Estimates from a network trained on simulations for possibly hypothetical materials (not first-principles results)

| formula | symmetry | method | elastic constant (C33) [GPa] |
|---|---|---|---|
| La5Sc | Amm2 | ML-r2SCAN | 49 |